ML-r2SCAN+rVV10 shifted to the HSE06 gap predicts that C12H32Ti2O20P4Sn6 [P-1] has an optical anisotropy Δn (589 nm) of 0.064.